Note: every value here is a machine-learned estimate of the named method's result; none was calculated or measured. Some random noise has been added.

For a film of Ca (001) on Hf-ended aluminium diboride-structured HfB2 (0001) with 0.83 ML of N at the interface (remark: this method has passed no lab check, and failed one on pairs that react), we find the ML-r2SCAN+rVV10 impurity-modified work of separation to be about 2.07 J/m².
The table lists the ML-r2SCAN+rVV10 interfacial work of separation (both surfaces relaxed, impurity retained by the one that binds it more strongly) for Ru (0001) on HfO2 (001) (baddeleyite type) with a sheet density of 3.8e14 O atoms per cm² trapped beneath the film (remark: this method failed a lab check: a work of adhesion's change between two substrates) as 2.03 J/m².
Within ML-r2SCAN meta-GGA, the relaxed interfacial work of separation for Mo (110) on Co-ended FeSi-structured CoSi (111) with 12.1 S atoms per square nanometre where the two meet (remark: not checked against measurements) comes to 1.1 J/m².
With ML-r2SCAN meta-GGA, the work of separation (relaxed, with the impurity staying on whichever surface gives the lower energy) for a layer of La (111) on a substrate of anti-rutile-structured Ti2N (101) with B at a dose of 4.4e14 cm^-2 sandwiched between them (remark: not checked against measurements) is 2.3 J/m².
This section concerns the Co (0001)/molybdenum disilicide-structured MoSi2 (001) interface after the addition of N at 8.2 atoms per nm² (remark: this method has passed no lab check, and failed one on pairs that react), whose relaxed interfacial work of separation in ML-r2SCAN+rVV10 is about 2.4 J/m².
